Machine-learning estimates, not calculations

ML-estimated r²SCAN+rVV10 run on film of CaTi2O4(010) on Mo2C(010) finished: work of separation per unit area = 2.9 J/m^2
ML-estimated r²SCAN+rVV10 run on film of CoSn(10-10) on YNi2(111) finished: work of separation per unit area = 3.2 J/m^2
ML-estimated r²SCAN+rVV10 run on P63/mmc Ti(0001) on Fm-3m Cs2PbCl6(100) (remark: this method failed a lab check: work of separation) finished: work of separation per unit area = 0.7 J/m^2
ML-estimated r²SCAN+rVV10 run on film of Al(100) on Ca(100) finished: work of separation per unit area = 1.7 J/m^2